Predictions of a model fitted to DFT for real and hypothetical materials (not first-principles results)

* Ru in Pd at 850 K: ML-r2SCAN grain-boundary segregation free energy ΔG_seg -0.16 eV
* solid solution of tantalum in tungsten at a temperature of 900 K: ML-r2SCAN grain-boundary segregation free energy ΔG_seg -0.19 eV
* solid solution of indium in cobalt at a temperature of 650 K: ML-r2SCAN grain-boundary segregation free energy ΔG_seg -0.68 eV
* solid solution of niobium in aluminum at a temperature of 650 K: ML-r2SCAN grain-boundary segregation free energy ΔG_seg -0.37 eV
* Bi in Cu at 900 K: ML-r2SCAN grain-boundary segregation free energy ΔG_seg -1.00 eV
* solid solution of indium in platinum at a temperature of 500 K: ML-r2SCAN grain-boundary segregation free energy ΔG_seg -0.19 eV
* solid solution of palladium in rhodium at a temperature of 750 K: ML-r2SCAN grain-boundary segregation free energy ΔG_seg -0.24 eV
* solid solution of thallium in rhodium at a temperature of 450 K: ML-r2SCAN grain-boundary segregation free energy ΔG_seg -0.83 eV
* solid solution of strontium in palladium at a temperature of 550 K: ML-r2SCAN grain-boundary segregation free energy ΔG_seg -1.09 eV
* solid solution of antimony in copper at a temperature of 800 K: ML-r2SCAN grain-boundary segregation free energy ΔG_seg -0.71 eV
* Pd in Rh at 550 K: ML-r2SCAN grain-boundary segregation free energy ΔG_seg -0.24 eV
* solid solution of antimony in gold at a temperature of 750 K: ML-r2SCAN grain-boundary segregation free energy ΔG_seg -0.34 eV
* solid solution of indium in nickel at a temperature of 600 K: ML-r2SCAN grain-boundary segregation free energy ΔG_seg -0.74 eV
* Tl in hcp Co at 600 K: ML-r2SCAN grain-boundary segregation free energy ΔG_seg -0.83 eV
* As in Al at 650 K: ML-r2SCAN grain-boundary segregation free energy ΔG_seg -0.47 eV
* Rh-doped hcp-Co at 800 K: ML-r2SCAN grain-boundary segregation free energy ΔG_seg -0.18 eV
* solid solution of titanium in nickel at a temperature of 550 K: ML-r2SCAN grain-boundary segregation free energy ΔG_seg -0.41 eV
* solid solution of hydrogen in silver at a temperature of 750 K: ML-r2SCAN grain-boundary segregation free energy ΔG_seg 0.01 eV
* Al in Ru at 700 K: ML-r2SCAN grain-boundary segregation free energy ΔG_seg -0.36 eV
* solid solution of tin in aluminum at a temperature of 900 K: ML-r2SCAN grain-boundary segregation free energy ΔG_seg -0.64 eV
* solid solution of ruthenium in iridium at a temperature of 800 K: ML-r2SCAN grain-boundary segregation free energy ΔG_seg -0.07 eV
* solid solution of niobium in iridium at a temperature of 550 K: ML-r2SCAN grain-boundary segregation free energy ΔG_seg -0.34 eV
* Br in Cu at 500 K: ML-r2SCAN grain-boundary segregation free energy ΔG_seg -1.15 eV
* solid solution of osmium in platinum at a temperature of 750 K: ML-r2SCAN grain-boundary segregation free energy ΔG_seg 0.02 eV
* solid solution of cadmium in palladium at a temperature of 800 K: ML-r2SCAN grain-boundary segregation free energy ΔG_seg -0.14 eV
* solid solution of oxygen in palladium at a temperature of 800 K: ML-r2SCAN grain-boundary segregation free energy ΔG_seg -0.51 eV
* solid solution of lithium in rhodium at a temperature of 550 K: ML-r2SCAN grain-boundary segregation free energy ΔG_seg -0.28 eV
* Se in Ta at 400 K: ML-r2SCAN grain-boundary segregation free energy ΔG_seg -1.66 eV
* Li in Al at 900 K: ML-r2SCAN grain-boundary segregation free energy ΔG_seg -0.20 eV
* solid solution of lithium in gold at a temperature of 550 K: ML-r2SCAN grain-boundary segregation free energy ΔG_seg -0.08 eV
* Re in Al at 750 K: ML-r2SCAN grain-boundary segregation free energy ΔG_seg -0.29 eV
* solid solution of sulfur in tantalum at a temperature of 800 K: ML-r2SCAN grain-boundary segregation free energy ΔG_seg -2.30 eV